At the ML-r2SCAN+U level, lutetium molybdenum oxide (Lu2MoO6) (P321, no. 150) shows an estimated band gap of 2.7 eV.

At the ML-r2SCAN level, nickel tantalum silicide (NiTaSi) (F-43m, no. 216) shows an estimated band gap of 0.0 eV.

At the ML-r2SCAN level, Sr3As2O6 (P-1, no. 2) shows an estimated band gap of 4.0 eV.

At the ML-r2SCAN+rVV10 level, Sr2AlSbSe5 (Cmc2_1, no. 36) shows an estimated band gap of 1.6 eV.

According to ML-r2SCAN, SiTeSe (P2_13, no. 198) has an estimated band gap of 2.0 eV.

According to ML-r2SCAN, the Zr-Re-Rh compound Zr3Re5Rh (R-3, no. 148) has an estimated band gap of 0.0 eV.

At the ML-r2SCAN level, Y3FeAl8 (C2) shows an estimated band gap of 0.0 eV.

At the ML-r2SCAN level, Fe5Cu2Si (I4/mcm) shows an estimated band gap of 0.0 eV.

At the ML-r2SCAN level, nickel manganese telluride (NiMn2Te4) (Fd-3m, no. 227) shows an estimated band gap of 0.0 eV.

At the ML-r2SCAN+rVV10 level, calcium hafnium antimonide (CaHfSb2) (R-3m, no. 166) shows an estimated band gap of 0.0 eV.

At the ML-r2SCAN level, CaBaBCN (P4/mbm, no. 127) shows an estimated band gap of 0.6 eV.

At the ML-r2SCAN+U+rVV10 level, cesium lead plutonium iodide (CsPbPuI6) (P312, no. 149) shows an estimated band gap of 1.7 eV.